Estimates, from a fitted model

# ML-estimated band gap E_g [eV]
Y3Tl(SeO)3 | 1.38
Sb5 Sn1 Te5 | 0.40
BaYb2S4 | 2.43
Bi$_2$Se$_{1.66}$Te$_{1.34}$ | 0.25
Ca3 Ge2 O15 Ti2 Zr2 | 3.71
La$_{0.57}$Y$_{0.43}$H$_3$ | 2.22
Rb$_{0.96}$K$_{0.04}$EuCl$_3$ | 3.04
Yb2Ce2PbSe7 | 1.08
LaZnPN$_{0.04}$O$_{0.96}$ (P4/nmm) | 1.66
Na$_{1.5}$Li$_{0.5}$MoSeO$_6$ | 3.85
O5 Pr2 Pt2 (P4$_2$/m) | 2.01
Ge1 K3 S2 Se3 V1 | 1.50
Ni$_{0.99}$Mn$_{0.01}$O | 3.76
Ba1 H3 O5 P1 | 7.02
Mn3Tl2H3O15 | 1.80
Pb4Se3O10 | 3.90
Tl1.95Na0.05O3 | 2.35
BaCo$_{0.95}$Mg$_{0.05}$SO (Cmcm) | 1.31
NaNiPO4 | 4.58
Cd1 Na2 Se4 Sn1 | 2.08
Al$_{7.95}$Ga$_{0.05}$Mo$_3$ | 0.23
InSe6Br3 (R-3c) | 1.88
Ba2 Eu3 S7 | 1.65
Cs1 I1 O22 Pb4 Se6 | 3.92